| Formula | Method | Interface energy [J/m^2] |
|---|---|---|
| GaP(110)/Hf3Si2 interface | ML-r2SCAN meta-GGA | 0.6 |